Surrogate-model predictions

crystal & space group & system & functional & result \\
\hline
GaN & - & Hf-F pair (Hf$_{Ga}$–F$_{N}$) & estimated HSE06 & binding energy (positive if they attract) (F_N(0) + Hf_Ga(+1) → F_N–Hf_Ga(+1)) 0.52 eV \\
zinc-blende SiGe & F-43m & interstitial Ge next to interstitial Ge, an ordered alloy & ML-estimated HSE06 & binding energy (positive if they attract) (Ge_i(+1) + Ge_i(+1) → Ge_i–Ge_i(+2)) 1.02 eV \\